Surrogate-model predictions

Within estimated HSE06, the nearest-neighbour configuration of substitutional Na on the Hf site and O occupying one Hf site in HfO2 (Pca21) (remark: shallow levels aren't counted) is found to have a 0/-1 transition level relative to the CBM (downward) of 4.74 eV.